Surrogate-model predictions

According to ML-predicted HSE06, the Se-on-O substitution adjacent to a vacancy left by a missing O atom in InGaZnO4 (P2/m) (an ordered alloy) has a binding energy (positive if they attract) (Se_O(0) + v_O(0) → Se_O–v_O(0)) of 0.44 eV. At the ML-estimated HSE06 level, a nearest-neighbor pair of interstitial H and a Sn atom occupying a Sr site in tetragonal SrTiO3 shows a binding energy (positive if they attract) (Fermi level at the conduction band's bottom) of 0.36 eV. According to estimated HSE06, the Y_Al-Cl_i complex in 2H-AlN has a binding energy at E_F = mid-gap of 0.45 eV. According to ML-HSE06, As on O's site next to interstitial N in beta-Ga2O3 (C2/m) has a stabilization energy of the pair in As_O(+3) + N_i(+2) → As_O–N_i(+5) of -0.18 eV. At the estimated HSE06 level, B on the C sublattice next to a single Ge atom replacing Si in 3C-SiC shows a neutral-state association energy of 0.2 eV. At the ML-predicted HSE06 level, the P_Ca-V_F complex in fluorite CaF2 shows a binding energy (positive if they attract) (P_Ca(+3) + v_F(+1) → P_Ca–v_F(+4)) of -0.6 eV. At the surrogate HSE06 level, a nearest-neighbor pair of a vacancy on the sulfur site and substitutional germanium on the molybdenum sublattice in bulk 2H-MoS2 shows a stabilization energy of the pair in Ge_Mo(-1) + v_S(0) → Ge_Mo–v_S(-1) of 0.81 eV. According to ML-HSE06, a complex of an interstitial Ni atom and the F-on-Si substitution at nearest-neighbour separation in silicon has a binding energy (positive if they attract) (Fermi level at the valence band's top) of 0.39 eV. According to ML-predicted HSE06, the nearest-neighbour pair of the Hf_La substitutional defect and a single Zr atom replacing La in rhombohedral LaAlO3 (R-3c) has a binding energy, neutral complex from neutral partners of 0.26 eV. At the ML-predicted HSE06 level, a Li atom at an interstitial site beside C replacing an O atom in α-quartz SiO2 shows a charge-conserving binding energy for C_O(+1) + Li_i(+1) → C_O–Li_i(+2) of -0.46 eV. At the ML-HSE06 level, the S_O substitutional defect immediately neighbouring C substituting for O in bixbyite In2O3 (Ia-3) shows an energy gain upon C_O(+4) + S_O(0) → C_O–S_O(+4) of 0.36 eV. According to ML-estimated HSE06, C in place of one O atom paired with In on the Hf site in HfO2 (Pca21) has a neutral-state association energy of 3.11 eV. At the surrogate HSE06 level, a nearest-neighbor pair of P replacing an In atom and a Cl atom occupying a P site in zinc-blende InP shows a complex binding energy with E_F at the valence band's top of -0.66 eV. According to ML-HSE06, Y replacing a Ge atom beside C replacing an O atom in α-quartz GeO2 has a neutral complex dissociation energy of 2.06 eV. According to ML-estimated HSE06, Ga occupying one Al site paired with Sn on the Al sublattice at nearest-neighbour distance in α-Al2O3 has a neutral binding energy of 0.03 eV. At the estimated HSE06 level, the 1NN complex of substitutional S on the N site with F occupying one N site in wurtzite GaN (P63mc) shows a binding energy evaluated at the conduction band's bottom of 0.69 eV.